Machine-learning estimates, not calculations

[surrogate r2SCAN+rVV10] cubic Ge(110)/tetragonal CuGaSe₂(103) stack: work of separation = 1.37 J/m²
[surrogate r2SCAN+rVV10] hexagonal ZrB₂(112̄0)/α-CdP₂(100) stack (remark: this method failed a lab check: work of separation): work of separation = 1.86 J/m²
[surrogate r2SCAN+rVV10] Cmcm NbB(001) on F-43m CuI(110) (remark: this method failed a lab check: work of separation): work of separation = 1.74 J/m²
[surrogate r2SCAN+rVV10] Ba(110)/Li₂SiO₃(100) (lithium metasilicate structure) stack (remark: this method failed a lab check: a work of adhesion's change between two substrates): work of separation = 0.36 J/m²
[surrogate r2SCAN+rVV10] P-6m2 NbN(10-10) on C2/c Ta2O5(110) (remark: this method failed a lab check: work of separation): work of separation = 1.05 J/m²
[surrogate r2SCAN+rVV10] C15 HfMo₂(100)/cubic LuS(100) stack: work of separation = 2.82 J/m²
[surrogate r2SCAN+rVV10] Pm-3m TmTl(111) on Fm-3m PtIn2(110): work of separation = 2.15 J/m²
[surrogate r2SCAN+rVV10] cubic DyH₂(111)/cubic PrB₆(111) stack: work of separation = 1.69 J/m²
[surrogate r2SCAN+rVV10] fcc Rh(111)/rhombohedral NdAlO₃(0001) stack (remark: this method failed a lab check: work of separation): work of separation = 1.36 J/m²
[surrogate r2SCAN+rVV10] trigonal CaCd₂P₂(0001)/tetragonal Rb₂HgO₂(101) stack: work of separation = 0.71 J/m²
[surrogate r2SCAN+rVV10] P6/mmm ScB2(10-11) on Pm-3m LaZn(110): work of separation = 2.48 J/m²
[surrogate r2SCAN+rVV10] cubic LaNi₂(111)/hexagonal Cd(0001) stack: work of separation = 1.67 J/m²